A fitted model's guesses for materials that may not exist:

Compound & Symmetry & Theory & Long-wavelength refractive index \\
\hline
Al₂VTe(BTe₃)₂ & No. 155 & ML-r2SCAN+U shifted to the HSE06 gap & 2.84 \\
BaRuMoO6 & P312 & ML-r2SCAN shifted to the HSE06 gap & 2.39 \\
C₈H₁₃F₂P₃O₃S & No. 4 & ML-r2SCAN+rVV10 shifted to the HSE06 gap & 1.69 \\
Fr₂MoS₂ (francium molybdenum sulfide) & No. 72 & ML-r2SCAN+rVV10 shifted to the HSE06 gap & 2.43 \\
Ba₃MnS₅ (barium manganese sulfide) & No. 140 & ML-r2SCAN+rVV10 shifted to the HSE06 gap & 2.73 \\
CaTaSbO₅ & No. 14 & ML-r2SCAN shifted to the HSE06 gap & 2.06 \\
Na₃Ca₂PaS₆ (sodium calcium protactinium sulfide) & No. 12 & ML-r2SCAN+rVV10 shifted to the HSE06 gap & 2.14 \\
AgGaCl3Br & P1 & ML-r2SCAN+rVV10 shifted to the HSE06 gap & 1.79 \\
Sc4OsI4 & C2/c & ML-r2SCAN shifted to the HSE06 gap & 3.07 \\
Ca₃CdGe₅O₁₄ & No. 150 & ML-r2SCAN shifted to the HSE06 gap & 1.79 \\
Sr₂PuCr₂P₆O₂₂ & No. 12 & ML-r2SCAN shifted to the HSE06 gap & 1.69 \\
Zr₂Si₃Se₅F₁₀ & No. 1 & ML-r2SCAN shifted to the HSE06 gap & 1.94 \\
C₁₈H₁₄N₂O & No. 15 & ML-r2SCAN shifted to the HSE06 gap & 1.83 \\
Rb₂PtO (rubidium platinum oxide) & No. 62 & ML-r2SCAN+rVV10 shifted to the HSE06 gap & 2.15 \\
Ba3CeTh2As6 & C2/m & ML-r2SCAN+rVV10 shifted to the HSE06 gap & 3.54 \\
Be4SeS3 & Pmn21 & ML-r2SCAN+rVV10 shifted to the HSE06 gap & 2.27 \\
Ba₄Bi₂O₉ (barium bismuth oxide) & No. 14 & ML-r2SCAN shifted to the HSE06 gap & 2.09 \\
CaYGa₃S₇ (calcium yttrium gallium sulfide) & No. 4 & ML-r2SCAN shifted to the HSE06 gap & 2.29 \\
Sr₂OI₂ & No. 164 & ML-r2SCAN+rVV10 shifted to the HSE06 gap & 1.94 \\
Na3Ag3MnCl8 & R-3m & ML-r2SCAN+U shifted to the HSE06 gap & 1.77 \\
TeS & P1 & ML-r2SCAN+rVV10 shifted to the HSE06 gap & 3.37 \\
BaSr₃Ca₂Te₆ (barium strontium calcium telluride) & No. 156 & ML-r2SCAN+rVV10 shifted to the HSE06 gap & 2.36 \\
Cs₂NaZrOF₅ & No. 1 & ML-r2SCAN shifted to the HSE06 gap & 1.565 \\
RbAs (rubidium arsenide) & No. 19 & ML-r2SCAN+rVV10 shifted to the HSE06 gap & 2.59 \\
ZnBi₂F₈ (zinc bismuth fluoride) & No. 14 & ML-r2SCAN shifted to the HSE06 gap & 1.71 \\
Cs₂NbBr₅Cl & No. 107 & ML-r2SCAN+rVV10 shifted to the HSE06 gap & 1.93 \\
Y₃Ta₁₂AlO₃₆ (yttrium tantalum aluminum oxide) & No. 140 & ML-r2SCAN shifted to the HSE06 gap & 2.13 \\
K₂DyCl₅ (potassium dysprosium chloride) & No. 62 & ML-r2SCAN+rVV10 shifted to the HSE06 gap & 1.71 \\
C18H46Cl2N2O2Ge2 & P-1 & ML-r2SCAN+rVV10 shifted to the HSE06 gap & 1.62 \\
K2(O2)Br & C2/m & ML-r2SCAN+rVV10 shifted to the HSE06 gap & 1.559 \\
Sc6MoO12 & R-3 & ML-r2SCAN shifted to the HSE06 gap & 2.19 \\
Al2V3In2O11 & P21 & ML-r2SCAN+U shifted to the HSE06 gap & 2.26 \\